A fitted model's guesses for known or invented materials (not first-principles results)

With ML-r2SCAN+rVV10, we obtain for the (110) surface of LiWIn26P26 [F-43m] an ionisation energy of 5.12 eV.